tetragonal Ba4RbSi3P3O7 (space group I4/mcm, no. 140); ML-r2SCAN+rVV10; elastic stiffness constant C33: 100 GPa
hexagonal Ni6ZnP4 (space group P-6m2, no. 187); ML-r2SCAN meta-GGA; elastic stiffness constant C33: 258 GPa
triclinic Co3Ti7Gd2La2BaO24 (space group P-1, no. 2); ML-r2SCAN+U; elastic stiffness constant C33: 261 GPa
La4MgIn (space group C2/m); ML-r2SCAN meta-GGA; elastic stiffness constant C33: 60 GPa
trigonal Rh8HfTa3 (space group P3m1, no. 156); ML-r2SCAN meta-GGA; elastic stiffness constant C33: 413 GPa
Be5GaAl2 (space group I4/mmm); ML-r2SCAN meta-GGA; elastic stiffness constant C33: 175 GPa
tetragonal GdLa4As5 (space group I4/m, no. 87); ML-r2SCAN+rVV10; elastic stiffness constant C33: 157 GPa
orthorhombic Pt4MoGa (space group Pmmm, no. 47); ML-r2SCAN meta-GGA; elastic stiffness constant C33: 409 GPa
hexagonal Ti6BAs2 (space group P-62m, no. 189); ML-r2SCAN meta-GGA; elastic stiffness constant C33: 251 GPa
InS2 (space group P-1); ML-r2SCAN+rVV10; elastic stiffness constant C33: 61 GPa
trigonal AlCu4Ba2Si (space group P-3m1, no. 164); ML-r2SCAN meta-GGA; elastic stiffness constant C33: 103 GPa
orthorhombic Pb12Sc20SeS3 (space group Pmmn, no. 59); ML-r2SCAN meta-GGA; elastic stiffness constant C33: 128 GPa
CdBi(BO3)2 (space group R-3); ML-r2SCAN meta-GGA; elastic stiffness constant C33: 139 GPa
VRhNi2 (space group Ama2); ML-r2SCAN meta-GGA; elastic stiffness constant C33: 408 GPa
orthorhombic ZnIrHf (space group Cmcm, no. 63); ML-r2SCAN meta-GGA; elastic stiffness constant C33: 308 GPa
orthorhombic GaCdBaSbN (space group Pmc21, no. 26); ML-r2SCAN+rVV10; elastic stiffness constant C33: 83 GPa
hexagonal RhAg6Zn5Ba10 (space group P6/mmm, no. 191); ML-r2SCAN meta-GGA; elastic stiffness constant C33: 35 GPa
Ti8Zn (space group I4/mmm); ML-r2SCAN meta-GGA; elastic stiffness constant C33: 132 GPa
tetragonal CuMg3ON2 (space group P4/mmm, no. 123); ML-r2SCAN meta-GGA; elastic stiffness constant C33: 313 GPa
tetragonal VIr4Ge2Ru (space group P4/mmm, no. 123); ML-r2SCAN meta-GGA; elastic stiffness constant C33: 427 GPa
monoclinic Ca2ZnPdRh2Zr3 (space group C2/m, no. 12); ML-r2SCAN meta-GGA; elastic stiffness constant C33: 124 GPa
tetragonal SrB2C2 (space group I4/mcm, no. 140); ML-r2SCAN meta-GGA; elastic stiffness constant C33: 171 GPa
hexagonal SnZnV4N2 (space group P-6m2, no. 187); ML-r2SCAN meta-GGA; elastic stiffness constant C33: 252 GPa
Hf3Ir5 (space group Cmmm); ML-r2SCAN meta-GGA; elastic stiffness constant C33: 373 GPa
tetragonal AgMnY2C (space group P4/mmm, no. 123); ML-r2SCAN meta-GGA; elastic stiffness constant C33: 249 GPa
orthorhombic Pt3Rh3Co2 (space group Pmmm, no. 47); ML-r2SCAN meta-GGA; elastic stiffness constant C33: 362 GPa
orthorhombic GaCu5Ni6 (space group Immm, no. 71); ML-r2SCAN meta-GGA; elastic stiffness constant C33: 260 GPa
tetragonal Cu2SrF8 (space group I422, no. 97); ML-r2SCAN meta-GGA; elastic stiffness constant C33: 68 GPa
monoclinic Sn3Mo2Zr4C3 (space group C2/c, no. 15); ML-r2SCAN meta-GGA; elastic stiffness constant C33: 254 GPa
orthorhombic RhRuZr6 (space group Imm2, no. 44); ML-r2SCAN meta-GGA; elastic stiffness constant C33: 177 GPa
Cr3Sb(AsO4)4 (space group Pm); ML-r2SCAN+U; elastic stiffness constant C33: 133 GPa
rhombohedral AuAgLa2Sc4 (space group R-3m, no. 166); ML-r2SCAN meta-GGA; elastic stiffness constant C33: 91 GPa